Neither calculated nor measured, every value below is a machine-learned model's estimate of what the named method would find. Some random noise has been added.

Estimated HSE06 puts the binding energy (drop in energy from two distant neutral defects to one neutral pair) for SiGe, ordered as zinc blende (the real alloy is random) containing a single B atom replacing Ge and the Fe-on-Ge substitution as nearest neighbours at 0.1 eV.
Within the estimated r2SCAN approximation, the relaxed separation energy per unit area for the Rh(001)/Ga2O3(11-20) (corundum structure) junction incorporating B impurities at 1.3e15 cm⁻² (remark: not checked against measurements) takes the value about 1.8 J/m².
The table lists the estimated HSE06 pair binding energy (energy of the isolated neutral defects minus that of the neutral pair) for one Ni atom adsorbed on the sheet in the first coordination shell of an adsorbed B atom in monolayer WSe2 as 0.9 eV.
In estimated HSE06, the neutral-state binding energy associated with the Ag interstitial as a nearest neighbour of a single F interstitial in ZrSiO4 is about 4.55 eV.
For Au(111) bonded to Ti-ended Ti2SC(0001) (211 MAX structure) with 0.44 ML of S in between (remark: this method has passed no lab check, and failed one on pairs that react), the work of separation expected from estimated r2SCAN+rVV10 is 0.8 J/m2.
In this work, the binding energy (drop in energy from two distant neutral defects to one neutral pair) for Se on a host lattice site next to an interstitial Au atom in Ge at the estimated HSE06 level is 1.3 eV.
Density functional theory with estimated HSE06 puts the vacancy-dopant cluster binding energy (amount by which the neutral cluster lies below all its isolated neutral parts) for the MgTe3V cluster in germanium at 8.20 eV.
When the Nb (bcc)/SiGe(001) interface with P at a site normally held by Si (remark: an idealized interface) is treated with estimated r2SCAN, the dopant segregation energy is -1.20 eV.
With estimated HSE06, the neutral complex binding energy for crystalline InGaZnO4, with Ga and Zn ordered in rows containing the As_O substitutional defect and substitutional Fe on the In site as nearest neighbours is 0.04 eV.
Applied to the Ni(001)/Y2SiO5(001) (X2 oxyorthosilicate structure) junction incorporating 6.2 atoms/nm² of O (remark: this method failed a lab check: a work of adhesion's change between two substrates), estimated r2SCAN+rVV10 gives the relaxed separation energy per unit area as about 1.15 J/m2.
Using estimated r2SCAN, we find that the segregation energy (energy change on moving the dopant from inside the semiconductor to its most stable interface site) for an interstitial vanadium atom located at the Ge(001)/Y5Si3 boundary (remark: an idealized interface) is -2.51 eV.
Result for the 1NN complex of substitutional Au on the Ge site with the Ba_Ge substitutional defect in SiGe, ordered as zinc blende (the real alloy is random), estimated HSE06 level, binding energy (neutral pair relative to its separate neutral parts, positive if bound): about 1.3 eV.
In the case of a pair of adjacent defects in GeO2 (P3121) comprising Sc on the Ge sublattice and the Bi-on-Ge substitution (remark: all defects neutral), the pair binding energy from estimated HSE06 is 4.1 eV.
For reference, the estimated HSE06 binding energy for a pair of adjacent defects in SiGe comprising substitutional vanadium on the Ge site and a single W atom replacing Ge (remark: all defects neutral) is about 1.5 eV.
